F vacancy in LiMgGaF6 (P42nm) (in the growth that favours it most) was studied in ML-r²SCAN with HSE06 band edges (remark: further charges may be stable), where its defect formation energy E^f for a mid-gap Fermi level equals 0.28 eV.
Within ML-r²SCAN+rVV10, Rh(100)/1L-GeS is found to have an unrelaxed work of adhesion of 3.80 J m⁻².
(Sm,Y)O_x-inserted amorphous SiO₂/HfO₂ (inserted cations: 50% Sm, 50% Y) was studied in ML-DFT-r2SCAN (remark: a learned potential made the glass; this method failed a lab check; the HfO2 is largely crystalline), where its threshold-voltage change (ΔV_TH) equals -0.453 V.
Within ML-DFT-r2SCAN, Ba₂YF₂ (P3̄m1) is found to have a bulk modulus B_0 of 25.4 GPa.
the Cd₀.₃₁₂₅Zn₀.₆₈₇₅Se–Mg₀.₂₅Zn₀.₇₅Se heterointerface, coherently strained to (001)-oriented Zn₀.₇₅Cd₀.₂₅Se was studied in ML-HSE06+SOC (remark: this method failed a lab check), where its barrier height for electrons going from Zn₀.₆₈₇₅Cd₀.₃₁₂₅Se to Zn₀.₇₅Mg₀.₂₅Se equals 0.36 eV.
Pnma SrSnO₃(010) covered by P6₃mc AlN(101̄0), lattice match 4 was studied in ML-r²SCAN+rVV10 with HSE06 band edges, where its barrier height for holes going from AlN to SrSnO₃ equals 0.97 eV.
non-crystalline SiTeSe (atomic ratio Si:Te:Se = 45:42:13) was studied in ML-r²SCAN+rVV10 (remark: a learned potential made the glass), where its tensile modulus equals 24.1 GPa.
Within ML-r²SCAN+rVV10, Sr2CaMg3F12 (P-1) is found to have a static dielectric constant κ of 8.4.
Within ML-r²SCAN+rVV10, non-crystalline Sn–Al–Te–O (18.8 at.% Sn, 13.1 at.% Al, 3.6 at.% Te and 64.5 at.% O) (remark: a learned potential made the glass) is found to have a tensile modulus of 133 GPa.
the VP–diamond(001) interface was studied in ML-r²SCAN with HSE06 band edges (remark: this method failed a lab check), where its Φ_Bn equals 4.07 eV.
Within an ML model of a learned potential, non-crystalline GeSbTe (atomic ratio Ge:Sb:Te = 19:9:72) is found to have a density (d) of 5.55 g cm⁻³.
Within ML-DFT-r2SCAN, non-crystalline GeSbTeSe (atomic ratio Ge:Sb:Te:Se = 21:5:22:52) (remark: a learned potential made the glass) is found to have a low-frequency dielectric constant of 12.9.